A fitted model's guesses for materials that may not exist:

ML-r²SCAN run on vasilite (Pd16S7) finished: average linear thermal expansion coefficient at 300 K = 11.1 ×10⁻⁶ K⁻¹
ML-r²SCAN, quasi-harmonic to first order run on orthorhombic Hf4BaO9 [Pmmn] finished: mean linear thermal expansion coefficient at 300 K from r2SCAN = 7.4 ×10⁻⁶ K⁻¹
ML-r²SCAN, quasi-harmonic to first order run on trigonal Pt6Ir2BeMg3 [P-3m1] finished: mean linear thermal expansion coefficient at 300 K from r2SCAN = 9.7 ×10⁻⁶ K⁻¹
ML-r²SCAN, quasi-harmonic to first order run on tetragonal Rh4LaCa3 [P4/mmm] finished: mean linear thermal expansion coefficient at 300 K from r2SCAN = 13.1 ×10⁻⁶ K⁻¹
ML-r²SCAN run on orthorhombic NiGeO3 [P212121] finished: average linear thermal expansion coefficient at 300 K = 7.1 ×10⁻⁶ K⁻¹
ML-r²SCAN, quasi-harmonic to first order run on tetragonal ordered Cd0.75Zn0.25S [I-42m] finished: mean linear thermal expansion coefficient at 300 K from r2SCAN = 5.2 ×10⁻⁶ K⁻¹
ML-r²SCAN, quasi-harmonic to first order run on tetragonal BiSc2 [P4/nmm] finished: mean linear thermal expansion coefficient at 300 K from r2SCAN = 12.7 ×10⁻⁶ K⁻¹
ML-r²SCAN, quasi-harmonic to first order run on triclinic Ta9Sb6H5O40 [P1] finished: mean linear thermal expansion coefficient at 300 K from r2SCAN = 3.5 ×10⁻⁶ K⁻¹
ML-r²SCAN run on WZn3 [P-6m2] finished: average linear thermal expansion coefficient at 300 K = 13.3 ×10⁻⁶ K⁻¹
ML-r²SCAN, quasi-harmonic to first order run on Ca7In2O10 [P-1] finished: mean linear thermal expansion coefficient at 300 K from r2SCAN = 11.1 ×10⁻⁶ K⁻¹
ML-r²SCAN, quasi-harmonic to first order run on rhombohedral CsAgSe2O8 [R-3c] finished: mean linear thermal expansion coefficient at 300 K from r2SCAN = 19.5 ×10⁻⁶ K⁻¹
ML-r²SCAN run on monoclinic calcium chloride (CaCl2) [P2/m] finished: average linear thermal expansion coefficient at 300 K = 22.5 ×10⁻⁶ K⁻¹
ML-r²SCAN run on triclinic FeZnHf5CeSb5 [P1] finished: average linear thermal expansion coefficient at 300 K = 9.7 ×10⁻⁶ K⁻¹
ML-r²SCAN+rVV10 run on monoclinic CoZnTePSe2 [P21] finished: average linear thermal expansion coefficient at 300 K = 8.8 ×10⁻⁶ K⁻¹
ML-r²SCAN run on rhombohedral Ti2Ge3P6O25 [R-3] finished: average linear thermal expansion coefficient at 300 K = 5.0 ×10⁻⁶ K⁻¹
ML-r²SCAN, quasi-harmonic to first order run on tetragonal Si3Se4 [I4/mmm] finished: mean linear thermal expansion coefficient at 300 K from r2SCAN = 17.1 ×10⁻⁶ K⁻¹